README: all listed values are machine-learned estimates of what the stated method would give and should not be cited as calculations or measurements. Some random noise has been added.

The work of separation (relaxed, with the impurity staying on whichever surface gives the lower energy) that ML-r2SCAN+rVV10 assigns to the Ag(001)/rock salt-type TiC(001) interface with 6.7 Mg atoms per square nanometre (remark: this method has passed no lab check, and failed one on pairs that react) is 1.9 J/m2.
Entry for the Sb_S substitutional defect as a nearest neighbour of the Se_S substitutional defect in monolayer MoS2: ML-HSE06 defect-pair binding energy (all species neutral, positive for attraction) = 0.1 eV.
Next is Zn occupying one Mo site as a nearest neighbour of substitutional H on the S site in bulk 2H-MoS2, where ML-HSE06 puts the defect-pair binding energy (all species neutral, positive for attraction) at 1.6 eV.
For the interfacial dopant segregation energy for the Sb_Si substitutional defect in the interfacial region of Ni2B/Si(111) (remark: an idealized interface), the ML-r2SCAN value is about -0.2 eV.
Q: What is the ML-HSE06 binding energy for one Ni atom in place of a host Ge atom with Cu substituting for Ge as its nearest neighbour in Ge (Fd-3m) (remark: all defects neutral)? A: about -0.2 eV.
[ML-HSE06] The neutral complex binding energy for one Au atom in an interstitial position and interstitial Cl in adjacent positions in the Si (Fd-3m) lattice is 1.2 eV.
For a system consisting of Cl occupying one Se site directly beside Hf on the Zn sublattice in zinc-blende ZnSe, the ML-HSE06 binding energy (energy released when two neutral defects form a neutral pair) is 0.43 eV.
Q: What is the ML-HSE06 neutral complex binding energy for the first-neighbour pair formed by a single In atom replacing Si and an interstitial F atom in hafnon, HfSiO4? A: 1.3 eV.
Entry for the nearest-neighbour configuration of Se occupying one O site and the O vacancy in In2O3 (Ia-3) (remark: all defects neutral): ML-HSE06 pairwise binding energy = 1.5 eV.
ML-HSE06 complex binding energy (sum of the two neutral formation energies minus that of the neutral pair) for 3C-SiC with the Te-on-C substitution sitting right next to a single Zr interstitial: -0.3 eV.
Question: For the V(110)-on-fluorite-type PbF2(111) interface carrying B at a dose of 4.4e14 cm^-2 (remark: this method failed a lab check: a work of adhesion's change between two substrates), what is the separation energy per unit area (after relaxation, impurity kept on the side that minimizes the energy) in ML-r2SCAN+rVV10? Answer: about 1.8 J/m2.
In this work, the segregation energy (best interface site versus semiconductor bulk, negative values favour pile-up) for one Se atom in place of a host Si atom at the boundary between Si(111) and a film of Ta2B (relaxed from COD 1511330) (remark: an idealized interface) at the ML-r2SCAN level is about -2.3 eV.
We report the ML-HSE06 binding energy (drop in energy from two distant neutral defects to one neutral pair) for a single Cl interstitial in the first coordination shell of interstitial Pd in SiC (P63mc) as about 2.8 eV.
The ML-r2SCAN+rVV10 value of the relaxed interfacial work of separation for a layer of Nb(110) on a substrate of PtCoO2(01-12) (delafossite structure) with a sheet density of 9.4e14 O atoms per cm² sandwiched between them (remark: this method has passed no lab check, and failed one on pairs that react) is 2.05 J/m2.
The work of separation (relaxed, with the impurity staying on whichever surface gives the lower energy) for the Ir(001)/rhenium trioxide-type ReO3(110) stack with a sheet density of 1.2e15 F atoms per cm² between the layers (remark: this method has passed no lab check, and failed one on pairs that react), according to ML-r2SCAN+rVV10, is about 1.03 J/m².
